{"formula": "Na2NbNpN4", "sg": "P2/m", "xc": "ML-r2SCAN shifted to the HSE06 gap", "predicted energy difference ΔE (absorption onset minus band gap) [eV]": 0.206}
{"formula": "K4LuAsCl12", "sg": "P4/mmm", "xc": "ML-r2SCAN+rVV10 shifted to the HSE06 gap", "predicted energy difference ΔE (absorption onset minus band gap) [eV]": 0.248}
{"formula": "K2HgNp3O12", "sg": "C2/m", "xc": "ML-r2SCAN shifted to the HSE06 gap", "predicted energy difference ΔE (absorption onset minus band gap) [eV]": 0.345}
{"formula": "SrMg2As2", "sg": "Fddd", "xc": "ML-r2SCAN+rVV10 shifted to the HSE06 gap", "predicted energy difference ΔE (absorption onset minus band gap) [eV]": 0.437}
{"formula": "Ra2DyNpS6", "sg": "I4/mmm", "xc": "ML-r2SCAN+U shifted to the HSE06 gap", "remark": "4f levels left out", "predicted energy difference ΔE (absorption onset minus band gap) [eV]": 0.147}
{"formula": "AgBO2 (silver metaborate)", "sg": "Cc", "xc": "ML-r2SCAN shifted to the HSE06 gap", "predicted energy difference ΔE (absorption onset minus band gap) [eV]": 1.140}
{"formula": "Mg3Bi3BSe12", "sg": "P-1", "xc": "ML-r2SCAN shifted to the HSE06 gap + spin-orbit coupling", "predicted energy difference ΔE (absorption onset minus band gap) [eV]": 0.134}
{"formula": "WO2(SO3)", "sg": "Cc", "xc": "ML-r2SCAN shifted to the HSE06 gap", "predicted energy difference ΔE (absorption onset minus band gap) [eV]": 0.116}
{"formula": "Rb2HgSnTe4", "sg": "I-42m", "xc": "ML-r2SCAN shifted to the HSE06 gap", "predicted energy difference ΔE (absorption onset minus band gap) [eV]": 0.633}
{"formula": "PtAu2F8", "sg": "P2_1/c", "xc": "ML-r2SCAN shifted to the HSE06 gap", "predicted energy difference ΔE (absorption onset minus band gap) [eV]": 0.100}
{"formula": "SrThF6", "sg": "P2/c", "xc": "ML-r2SCAN shifted to the HSE06 gap + spin-orbit coupling", "predicted energy difference ΔE (absorption onset minus band gap) [eV]": 0.155}
{"formula": "BaCa4V5As2O17", "sg": "P21", "xc": "ML-r2SCAN+U shifted to the HSE06 gap", "predicted energy difference ΔE (absorption onset minus band gap) [eV]": 0.057}
{"formula": "KTlCl4", "sg": "I41/a", "xc": "ML-r2SCAN+rVV10 shifted to the HSE06 gap", "predicted energy difference ΔE (absorption onset minus band gap) [eV]": 0.048}
{"formula": "RbScO2", "sg": "Pbca", "xc": "ML-r2SCAN+U shifted to the HSE06 gap", "predicted energy difference ΔE (absorption onset minus band gap) [eV]": 0.399}
{"formula": "ZnPH14C9", "sg": "P2_1/c", "xc": "ML-r2SCAN+rVV10 shifted to the HSE06 gap", "predicted energy difference ΔE (absorption onset minus band gap) [eV]": 0.072}
{"formula": "As2O4", "sg": "P21/c", "xc": "ML-r2SCAN+rVV10 shifted to the HSE06 gap", "predicted energy difference ΔE (absorption onset minus band gap) [eV]": 0.161}